amorphous Ge24Si27Sb10Te21Se18 by ML-r2SCAN+D3 (remark: a learned potential made the glass) → energy of formation 0.00 eV per atom
Fe21ScB20 (Pm-3m) by ML-r2SCAN (remark: without LO-TO splitting) → highest phonon wavenumber at q = 0 (without LO–TO splitting) 842 cm^-1
CHF3 (Pnma, orthorhombic) by ML-r2SCAN+rVV10 → estimated Eg 7.71 eV
Ba2MgPbSe4 (I-42m, tetragonal), neutral missing selenium atom (v_Se), in the selenium-rich limit by ML-r2SCAN+rVV10 → ΔEf 3.48 eV
Os/AlAs(110) Schottky junction by ML-r2SCAN → interfacial energy σ 1.95 J m-2
(110)-oriented BaPbI2F2 surface (P4mm, tetragonal) by ML-r2SCAN → surface energy γ 0.25 J m-2
CaZr6In7Pt4Au11 (Cmm2, orthorhombic) by ML-r2SCAN → Drude plasma energy ħΩ_p 2.71 eV
(001)-oriented Ba3In2Si4 surface (C2/m, monoclinic) by ML-r2SCAN → workfunction 3.16 eV
KCaAs (P4/nmm) by ML-r2SCAN+rVV10 → estimated Eg 1.91 eV
melt-quenched amorphous 60.9SnO2·21.3ZnO·16.2GeO2·1.5K2O by ML-r2SCAN (remark: a learned potential made the glass) → ε(0) 13.4
body-centered tetragonal In, S in dilute solid solution by ML-r2SCAN → enthalpy of solution from the pure element 0.11 eV
(310)-oriented Li5CoN4 surface (P4/m, tetragonal) by ML-r2SCAN → DFT-r2SCAN adsorption energy of atomic oxygen -0.13 eV